Approximate values from a learned model (not first-principles results)

crystal	space group	case	functional	remark	result
calcium silicide Ca2Si	Pnma, orthorhombic	calcium interstitial, in the growth that favours it most	ML-r2SCAN with HSE06 band edges	further charges may be stable	formation energy with Fermi level in mid gap 2.26 eV
single-layer WSSe (Se side down)/NiTe2 interface	-	-	ML-r2SCAN+rVV10 with HSE06 band edges	this method failed a lab check	electron barrier 1.25 eV
Ba7CoV6O21Cl4	Cmcm	-	ML-r2SCAN+U	-	predicted band gap 2.93 eV
ordered Cs0.2K0.8Cl	Immm, orthorhombic	-	ML-r2SCAN+rVV10	-	hole mass 3.08 m_e
Ge3N4	I-43d	-	ML-HSE06	-	electronic permittivity 5.09
crystalline HfN on amorphous ZrO2	-	-	ML-r2SCAN	a learned potential made the glass; this method failed a lab check	effective work function 3.43 eV
Ga6Sb2AsP3	P-4m2, tetragonal	-	ML-r2SCAN+rVV10	-	electron effective mass 0.130 m_e
melt-quenched amorphous 37.9HfO2-34.5ZrO2-14.9Y2O3-12.6TiO2 (mol%)	-	-	ML-r2SCAN+rVV10	a learned potential made the glass	density 6.63 g/cm³